These calculated values have been blurred a little, so none is exact.

Our approximate hybrid DFT (HSE06) estimate of the migration barrier for 3D diffusion for F migration by the interstitial mechanism in In2O3 (Ia-3, bixbyite, charge -1) is about 1.76 eV.
Result for Nb3Al on Al2O3 (remark: a learned potential made the glass; doubtful), approximate r2SCAN with HSE06 band edges level, p-type Schottky barrier: about 4.48 eV.
Within the approximate hybrid DFT (HSE06) approximation, the E_bind (positive if bound) for neutral pair from neutral constituents for the hydrogen-vacancy pair (H_i–Vac_O) in theta-aluminum(III) oxide takes the value 1.95 eV.
At the approximate r2SCAN (VASP, relaxed) level, the change in electron Schottky barrier height for a-Ti0.50Si0.50/Si (contact sample 23, dopant: Se_Si, plane 5, site 1, NN: 4 Si) is about -0.48 eV.
If approximate DFT (r2SCAN) is used for the vacancy-iron pair (Vac_Ga–Fe_Ga) in gallium mononitride, the resulting charge-state transition level (−2/−3) referenced to the VBM is 1.89 eV.
For the nitrogen-nitrogen pair (N_O–N_O) in magnesium monoxide, the E_bind (positive if bound) for Fermi level at the conduction band minimum at the approximate hybrid DFT (HSE06) level of theory is -0.5 eV.
The approximate r2SCAN+rVV10 with HSE06 band edges number for the valence band lineup (MgMoN2 measured from BN) of P63/mmc MgMoN2(0001) on P63/mmc BN(0001) is about 5.00 eV.
Modelling Zn replacing Al or Ga at the interface of AlAs grown on GaAs(001) (0.78×10¹⁴ per cm²) with approximate DFT (r2SCAN), one finds that the segregation energy E_seg from the GaAs interior is about 0.00 eV.
When the silicon-silicon pair (Si_Y–Si_Y) in cubic yttrium sesquioxide (remark: the host may rearrange around Si_Y–Si_Y(0)) is treated with approximate hybrid DFT (HSE06), the E_bind (positive if bound) for neutral pair from neutral constituents is about 1.82 eV.
With the approximate r2SCAN+rVV10 with HSE06 band edges functional, the conduction band lineup (HgI2 measured from Sb2Te2Se) for the 2D heterostructure HgI2/Sb2Te2Se works out to 0.41 eV.
